Approximate values from a learned model for real and hypothetical materials (not calculations):

We ran ML-r2SCAN with spin–orbit coupling on Ba2CdP2 in No. 36 and found that its r²SCAN bandgap including SOC is 1.01 eV.
When Bi2ZrS5 in No. 62 is calculated with ML-r2SCAN with spin–orbit coupling, the r²SCAN bandgap including SOC is 1.09 eV.
We ran ML-r2SCAN with spin–orbit coupling on BaNaYSe3 in I-42d and found that its r²SCAN bandgap including SOC is 2.06 eV.
When Zn2Cd(HPO4)2(H2PO4)2 in P21/c is calculated with ML-r2SCAN with spin–orbit coupling, the r²SCAN bandgap including SOC is 5.05 eV.
When BiHBr2 in No. 12 is calculated with ML-r2SCAN with spin–orbit coupling, the r²SCAN bandgap including SOC is 2.12 eV.
We ran ML-r2SCAN with spin–orbit coupling on NaPuAsW3Se4 in No. 1 and found that its r²SCAN bandgap including SOC is 0.21 eV.
When NaMg4V3O12 in I-42d is calculated with ML-r2SCAN with spin–orbit coupling, the r²SCAN bandgap including SOC is 3.72 eV.
When Li9H27C6N7O7 in No. 2 is calculated with ML-r2SCAN with spin–orbit coupling, the r²SCAN bandgap including SOC is 3.75 eV.
When C3H4LiSi7O in No. 2 is calculated with ML-r2SCAN with spin–orbit coupling, the r²SCAN bandgap including SOC is 2.53 eV.
When Rb2SnBr4 in No. 65 is calculated with ML-r2SCAN with spin–orbit coupling, the r²SCAN bandgap including SOC is 2.98 eV.
We ran ML-r2SCAN with spin–orbit coupling on Mg4ZrBe3O9 in Pmn21 and found that its r²SCAN bandgap including SOC is 4.72 eV.
When LaNbGaSe4S in No. 36 is calculated with ML-r2SCAN with spin–orbit coupling, the r²SCAN bandgap including SOC is 0.40 eV.
When Al2Hf2O7 in No. 227 is calculated with ML-r2SCAN with spin–orbit coupling, the r²SCAN bandgap including SOC is 3.83 eV.
When PbLu2S4 in Pnma is calculated with ML-r2SCAN with spin–orbit coupling, the r²SCAN bandgap including SOC is 2.23 eV.
When KAc3GeTe3 in No. 46 is calculated with ML-r2SCAN with spin–orbit coupling, the r²SCAN bandgap including SOC is 0.36 eV.
We ran ML-r2SCAN with spin–orbit coupling on Ca2ZnBr6 in C2/m and found that its r²SCAN bandgap including SOC is 3.90 eV.
When Li2Ca3(SO3)4 in No. 2 is calculated with ML-r2SCAN with spin–orbit coupling, the r²SCAN bandgap including SOC is 4.63 eV.
We ran ML-r2SCAN with spin–orbit coupling on Ba3Sr6GaSb4P3 in No. 147 and found that its r²SCAN bandgap including SOC is 0.80 eV.
We ran ML-r2SCAN with spin–orbit coupling on AlGe2N3 in No. 29 and found that its r²SCAN bandgap including SOC is 2.22 eV.
We ran ML-r2SCAN with spin–orbit coupling on Y4Th3Te12 in No. 113 and found that its r²SCAN bandgap including SOC is 0.22 eV.
When NaMg2AuH8 in No. 164 is calculated with ML-r2SCAN with spin–orbit coupling, the r²SCAN bandgap including SOC is 2.48 eV.
When CsSnSb in No. 186 is calculated with ML-r2SCAN with spin–orbit coupling, the r²SCAN bandgap including SOC is 0.30 eV.
When Rb2PdBr2Cl2 in No. 65 is calculated with ML-r2SCAN with spin–orbit coupling, the r²SCAN bandgap including SOC is 1.42 eV.
We ran ML-r2SCAN with spin–orbit coupling on LiVO2(OH)2 in No. 5 and found that its r²SCAN bandgap including SOC is 3.72 eV.
We ran ML-r2SCAN with spin–orbit coupling on SrCd2Re2As6O25 in No. 107 and found that its r²SCAN bandgap including SOC is 2.35 eV.
When Ca2TiH5 in No. 129 is calculated with ML-r2SCAN with spin–orbit coupling, the r²SCAN bandgap including SOC is 0.45 eV.
We ran ML-r2SCAN with spin–orbit coupling on Rb2LaTe3 in No. 12 and found that its r²SCAN bandgap including SOC is 0.93 eV.
We ran ML-r2SCAN with spin–orbit coupling on Rb3Li2InBr7 in No. 147 and found that its r²SCAN bandgap including SOC is 0.86 eV.
When CsHg3S2 in C2/m is calculated with ML-r2SCAN with spin–orbit coupling, the r²SCAN bandgap including SOC is 0.97 eV.
We ran ML-r2SCAN with spin–orbit coupling on ordered Rb0.75Li1.25S in No. 14 and found that its r²SCAN bandgap including SOC is 3.51 eV.
When KInCuCl3 in No. 2 is calculated with ML-r2SCAN with spin–orbit coupling, the r²SCAN bandgap including SOC is 2.16 eV.
When CsKTlS3O8 in P1 is calculated with ML-r2SCAN with spin–orbit coupling, the r²SCAN bandgap including SOC is 2.81 eV.